# Estimates from a network trained on simulations for known or invented materials (not calculations)

We ran ML-HSE06 with spin–orbit coupling on an AlSb/In₀.₃₇₅Al₀.₆₂₅Sb heterostructure on a (001) In₀.₄₃₇₅Al₀.₅₆₂₅Sb substrate (remark: this method failed a lab check) and found that its conduction band offset (In₀.₃₇₅Al₀.₆₂₅Sb relative to AlSb) is 0.03 eV.
We ran ML-HSE06 with spin–orbit coupling on a ZnTe/Zn₀.₇₅Mg₀.₂₅Te heterostructure on a (001) In₀.₃₇₅Al₀.₆₂₅As substrate (remark: this method failed a lab check) and found that its conduction band offset (Zn₀.₇₅Mg₀.₂₅Te relative to ZnTe) is -0.11 eV.